# Estimates from a network trained on simulations for possibly hypothetical materials

Zn2Fe2Ag3Rh3 in R-3 by ML-PBEsol => predicted band gap 0.0 eV
F impurity in Al at T = 650 K by ML-r2SCAN => free energy of segregation to grain boundaries -0.7 eV
Tl(0001) bonded to olivine-structured BeAl2O4(101) by ML-r²SCAN+rVV10 with HSE06 band edges => electron barrier 4.3 eV
Y3CTe in Pm-3m by ML-revTPSS => predicted band gap 0.0 eV
Al2O3 with a CoRe overlayer, interfacial oxygen 4.5 nm⁻² by ML-r2SCAN (remark: a learned potential made the glass; this method failed a lab check) => effective work function 5.0 eV
SiC2N4(100) (Pn-3m) on a Na2Te(111) (Fm-3m) substrate by ML-r²SCAN+rVV10 (remark: this method failed a lab check) => work of separation 0.6 J/m²
a-SiO2/(Y,P)Ox/a-HfO2 (Y:P = 75:25 in the interlayer) by ML-r2SCAN (remark: a learned potential made the glass; this method failed a lab check; the HfO2 is largely crystalline) => threshold shift -0.34 V
ordered NaInTe0.5S1.5 in C2, 300 K by ML-r²SCAN+rVV10 => isotopically pure lattice thermal conductivity 1.4 W/(m K)
Ga2BaI6 in P4_2/m by ML-r²SCAN+rVV10 => mean electron mass 0.9 m_e
β-Al0.75In0.5Ga0.75O3/β-Al1.5In0.25Ga0.25O3 on β-AlIn0.5Ga0.5O3(010) by an ML model of a dielectric-dependent hybrid + spin-orbit coupling (remark: this method failed a lab check) => hole barrier from the first layer into the second 0.2 eV
Ni3Co2Al10Be2Y2 in Amm2 by ML-r2SCAN => bulk modulus 121 GPa
Mg10(CN2)9Cl2 in P-3m1, (11-20) surface by an ML model of the study of adsorption in HSE06 (starting from r²SCAN+rVV10's structures) => adsorption energy of CO by HSE06 -0.4 eV
PtScSb in F-43m, B_Sb by ML-HSE06 (remark: further charges may be stable) => transition level above valence band (0/-1) 0.0 eV
LaAc7O12 in R32 by ML-HSE06 => predicted band gap 4.4 eV
melt-quenched amorphous Se46Ge32Te14Si8 by ML-r²SCAN+D3 (remark: a learned potential made the glass) => formation energy -0.2 eV/atom
a-SiO2/(Al,C)Ox/a-HfO2 (Al:C = 75:25 in the interlayer) by ML-r2SCAN (remark: a learned potential made the glass; this method failed a lab check; the HfO2 is largely crystalline) => threshold shift 0.08 V
melt-quenched amorphous Sb45Se31Ge24 by ML-r²SCAN with HSE06's shift (remark: a learned potential made the glass; this method failed a lab check) => predicted Tauc gap 0.4 eV
C2H4N8O2Rb2 in P2_1/c by ML-r²SCAN+rVV10 => predicted band gap 4.4 eV
ScPO4·2H2O in P21/c, O migration by the vacancy mechanism, charge: -2, path: the easiest by ML-HSE06 on a learned potential's paths => migration barrier 0.8 eV
In5Bi3S12 in C2/m by ML-HSE06 => electronic permittivity 8
InP–Ge0.90625Si0.09375 heterointerface, coherently strained to (001)-oriented InP by ML-HSE06 + spin-orbit coupling (remark: this method failed a lab check) => electron barrier from the first layer into the second -0.2 eV
IrAu4Ti5 in P4/mmm by ML-r2SCAN => shear modulus 63 GPa
Cu3Ni6AsPt2Rh in P4/nmm by ML-r2SCAN => predicted band gap 0.0 eV
Rb2PuBr4Cl2 in C2/m by ML-HSE06 => predicted band gap 2.3 eV